crystal & space group & case & method & diffusion energy barrier [eV] \\
\hline
NiNb$_{2}$Sm$_{6}$O$_{15}$ & Pbcn, orthorhombic & O vacancy diffusion, ion charge: -2, path: the easiest & ML-r2SCAN on a learned potential's paths & 0.75 \\
TmNiZn$_4$ & #63 & interstitial Zn (Zn$_{i}$) diffusion, path: the easiest & ML-r2SCAN on a learned potential's paths & 0.12 \\
Mg$_{2}$OSe & I$\bar{4}$2d, tetragonal & O vacancy diffusion, ion charge: -2, path: the easiest & ML-r2SCAN on a learned potential's paths & 1.64 \\
AlTa3N4 & Pm-3m & N migration by the vacancy mechanism, path: the easiest & ML-r2SCAN on a learned potential's paths & 1.57 \\
Al$_{2}$Ti$_{2}$Si & P$\bar{1}$, triclinic & Ti vacancy diffusion, path: the easiest & ML-r2SCAN on a learned potential's paths & 1.99 \\
InTi$_{2}$As & I$\bar{4}$2d, tetragonal & migration of the As interstitial, path: the easiest & ML-r2SCAN on a learned potential's paths & 0.81 \\
ZrSc3N4 & Pm-3m & N migration by the vacancy mechanism, path: the easiest & ML-r2SCAN on a learned potential's paths & 3.89 \\
PbMgO3 & P42/mnm & O migration by the vacancy mechanism, charge: -2, path: the easiest & ML-r2SCAN on a learned potential's paths & 0.88 \\
La$_{2}$Ba$_{2}$O$_{5}$ & Ima2, orthorhombic & Ba vacancy diffusion, ion charge: 2, path: the easiest & ML-r2SCAN on a learned potential's paths & 1.27 \\
In2SbP & P-4m2 & P migration by the interstitial mechanism, path: the easiest & ML-r2SCAN+rVV10 on a learned potential's paths & 0.77 \\
cadmium tin phosphide (CdSnP$_{2}$) & I$\bar{4}$2d, tetragonal & Cd vacancy diffusion, ion charge: 2, path: the easiest & ML-HSE06 on a learned potential's paths & 1.20 \\
ScSrO & P4/nmm, tetragonal & migration of the Sr interstitial, path: the easiest & ML-r2SCAN+rVV10 on a learned potential's paths & 0.45 \\
Zr6TeS17 & Pm & S migration by the interstitial mechanism, path: the easiest & ML-HSE06 on a learned potential's paths & 0.78 \\
Rb$_{2}$Sc$_{2}$Se$_{3}$O$_{9}$F$_{2}$ & Cm, monoclinic & migration of the F interstitial, ion charge: -1, path: the easiest & ML-HSE06 on a learned potential's paths & 0.35 \\
BeHgS$_{2}$ & Pna2$_{1}$, orthorhombic & migration of the Hg interstitial, ion charge: 2, path: the easiest & ML-r2SCAN+rVV10 on a learned potential's paths & 0.39 \\
lead orthovanadate (Pb$_{3}$V$_{2}$O$_{8}$) & Cmce, orthorhombic & Pb vacancy diffusion, ion charge: 2, path: the easiest & ML-r2SCAN on a learned potential's paths & 1.36 \\